Output of a DFT surrogate for known or invented materials (not calculations)

crystal  space group  functional  shear modulus [GPa]
Lu₄V₃Ge₂B₆F₄₀  P1̄  ML-r2SCAN+U+rVV10  15.0